Within ML-HSE06 hybrid DFT, the (110) face of lead vanadium oxide (PbV2O6) (I4/mcm) (from the bulk band edges) is found to have an IP of 8.05 eV. Within ML-r2SCAN meta-GGA, the (103) face of B2C2Ca (I4/mcm) (from the bulk band edges) is found to have an IP of 3.89 eV. Within ML-r2SCAN meta-GGA, the (110) face of Ga2MgO6Te (C2/c) (from the bulk band edges) is found to have an IP of 6.97 eV. The (1-10) face of FrH3O6Se2 (P1) (from the bulk band edges) was studied in ML-r2SCAN meta-GGA, where its IP equals 6.52 eV. The (010) face of cadmium zinc arsenide (CdZnAs4) (Pc) (from the bulk band edges) was studied in ML-r2SCAN meta-GGA, where its IP equals 4.96 eV. Within ML-r2SCAN+rVV10, the (101) face of LaPSe (Pnma) (from the bulk band edges) is found to have an IP of 3.88 eV. Within ML-r2SCAN meta-GGA, the (01-12) face of Fr7P23SiZn29 (P-3m1) (from the bulk band edges) is found to have an IP of 3.77 eV. Within ML-HSE06 hybrid DFT, the (001) face of magnesium niobium oxide (MgNb6O16) (P-1) (from the bulk band edges) is found to have an IP of 8.40 eV.